Surrogate-model predictions

ML-r²SCAN+rVV10 run on R-3m PtCoO2(0001)/P3121 GeO2(10-10) (remark: this method failed a lab check: work of separation) finished: work of interfacial separation = 4.6 J/m^2
ML-r²SCAN+rVV10 run on Cmc21 Si2N2O(110)/R-3 MgTiO3(01-12) finished: work of interfacial separation = 2.8 J/m^2